Properties predicted by machine learning for materials that may not exist:

Fm-3m Al(100) on C2/m SrBi2O4(100) | ML-r2SCAN+rVV10 with HSE06 band edges (remark: this method failed a lab check) | electron barrier 0.89 eV
SiGe (84.375% Ge)/Hg0.5Mg0.5S0.875Te0.125 interface, strained to Si0.75Ge0.25 (001) | ML-HSE06+SOC (remark: this method failed a lab check) | hole barrier from the first layer into the second 1.27 eV